Surrogate-model predictions for real and hypothetical materials:

ML-DFT (r2SCAN) gives the Ca-Au-Sn compound Ca3Au2Sn in P4/mmm a bare plasma frequency ω_pl of 5.7 eV.